Compound, Space group, Theory, Vibrational frequency with the highest IR intensity [cm^-1]
BaAgVO4, Pnma, ML-r2SCAN, 786